Approximate values: calculated results with some random noise added.

When Cl on S's site next to Ta on Mo's site in 2H-MoS2 (P63/mmc) is treated with approximate HSE, the binding energy (positive if they attract) (between neutral defects) is 1.60 eV.
Evaluating the binding energy (positive if they attract) (between neutral defects) for the Fe$_{Ga}$–Li$_{i}$ center in α-GaN with approximate HSE gives about 1.1 eV.
The approximate HSE data give the binding energy (positive if they attract) (between neutral defects) for the Al$_{Hf}$–Y$_{Hf}$ center in ZrHfO$_{4}$ (Pc, alloy in an ordered configuration) (remark: the host may rearrange around Al_Hf–Y_Hf(0)) as 1.3 eV.
Applied to Se on P's site next to Sn on In's site in zinc-blende InP (F-43m), approximate HSE gives the binding energy (positive if they attract) (between neutral defects) as about -0.78 eV.
The approximate HSE prediction for the binding energy (positive if they attract) (between neutral defects) of the F$_{O}$–Y$_{Hf}$ center in o-HfO$_{2}$ (Pca2$_{1}$) is about 5.47 eV.
What does approximate HSE give for the binding energy (positive if they attract) (between neutral defects) of Si on Hf's site next to Si on Hf's site in HfSiO4 (I41/amd)? 0.7 eV.
